Machine-learning estimates for possibly hypothetical materials:

| compound | functional | remark | hole barrier from the first layer into the second [eV] |
|---|---|---|---|
| junction between InAlN (In fraction 0.25) and InAlN (In fraction 0.0625), coherently strained to (0001)-oriented ZnO | ML-HSE06 + SOC | this method failed a lab check | 0.2 |
| junction between Al0.125Ga0.875As0.5625Sb0.4375 and InP, coherently strained to (001)-oriented InP | ML-HSE06 + SOC | this method failed a lab check | 0.7 |
| Cd0.625Mg0.375Te/CdS0.125Te0.875 on CdTe(001) | ML-HSE06 + SOC | this method failed a lab check | -0.2 |
| junction between In0.75Ga0.25As0.4375P0.5625 and In0.0625Al0.1875Ga0.75As0.75Sb0.25, coherently strained to (001)-oriented GaSb | ML-HSE06 + SOC | this method failed a lab check | -0.4 |
| GaAs0.0625Sb0.9375/Al0.875Ga0.125As0.1875Sb0.8125 on InAs0.625P0.375(001) | ML-HSE06 + SOC | this method failed a lab check | 0.5 |
| junction between In0.0625Al0.625Ga0.3125N and AlGaN (Al fraction 0.125), coherently strained to (10−10)-oriented GaN | ML-HSE06 + SOC | this method failed a lab check | -0.3 |
| junction between In0.6875Al0.0625Ga0.25As and InAlP (In fraction 0.125), coherently strained to (001)-oriented AlSb | ML-HSE06 + SOC | this method failed a lab check | 0.4 |
| junction between MgS and InP, coherently strained to (001)-oriented InP | ML-HSE06 + SOC | this method failed a lab check | -1.8 |
| junction between InAlAs (In fraction 0.9375) and GaAlAs (Ga fraction 0.5), coherently strained to (110)-oriented InP | ML-HSE06 + SOC | this method failed a lab check | 0.3 |
| junction between AlAsP (P fraction 0.5) and Al0.3125Ga0.6875As0.75P0.25, coherently strained to (110)-oriented GaAs0.125P0.875 | ML-HSE06 + SOC | this method failed a lab check | -0.6 |
| junction between ZnCdSe (Zn fraction 0.3125) and Al0.5625Ga0.4375As0.6875P0.3125, coherently strained to (001)-oriented GaAs | ML-HSE06 + SOC | this method failed a lab check | -0.3 |
| junction between GaAsSb (Sb fraction 0.4375) and GaP, coherently strained to (001)-oriented Zn0.625Cd0.375Se | ML-HSE06 + SOC | this method failed a lab check | 0.5 |
| junction between Zn0.5Mg0.5S0.125Se0.875 and AlGaAs (Al fraction 0.9375), coherently strained to (001)-oriented GaAs | ML-HSE06 + SOC | this method failed a lab check | -1.0 |
| junction between AlAs and Si0.46875Ge0.40625Sn0.125, coherently strained to (001)-oriented GaAs | ML-HSE06 + SOC | this method failed a lab check | -1.0 |
| junction between Al0.75Ga0.25As0.75Sb0.25 and SiSn (Sn fraction 0.03125), coherently strained to (001)-oriented Ge | ML-HSE06 + SOC | this method failed a lab check | 0.0 |
| junction between InGaP (In fraction 0.6875) and AlAs, coherently strained to (001)-oriented In0.125Al0.875As | ML-HSE06 + SOC | this method failed a lab check | 0.1 |